Machine-learning estimates, not calculations

formula	space group	system	method	remark	transition level above valence band (+1/0) [eV]
4H-silicon carbide	P6₃mc, No. 186	boron atom occupying a carbon lattice site paired with an arsenic atom occupying a carbon lattice site (B_C–As_C)	ML-predicted HSE06 hybrid DFT	shallow levels aren't counted	0.44